Task: estimate the ML-r²SCAN+rVV10 with HSE06 band edges result for the PbI2 (0001) (P6_3mc)/BeO (10-10) (P6_3mc) interface.
Answer: valence offset (film less substrate) 1.88 eV

Task: estimate the ML-r2SCAN meta-GGA result for Cu6GeMoS8 (F-43m).
Answer: shear modulus 29.8 GPa

Q: What does ML-r²SCAN with HSE06 band edges give for the β-Ga2O3 (010)/NbSi2 interface (remark: this method failed a lab check)?
A: The electron barrier is 0.39 eV.

Task: estimate the ML-r²SCAN with HSE06's shift result for amorphous Si39La33W20Al8 oxide (remark: a learned potential made the glass; this method failed a lab check).
Answer: predicted Tauc gap 4.69 eV